Machine-learning estimates for real and hypothetical materials.

Compound	Space group	Case	Method	Lattice thermal conductivity (c) [W/(m K)]
MgCN2	P1	at 300 K	ML-r2SCAN	16.4
monoclinic manganese(IV) carbonate (Mn(CO3)2)	P2_1/c	T = 300 K	ML-r2SCAN+U	9.8
monoclinic BaSr2CaSe4	P2/m	T = 300 K	ML-r2SCAN+rVV10	5.0
Pr3Ti2O7F3	P21	at 300 K	ML-r2SCAN	2.02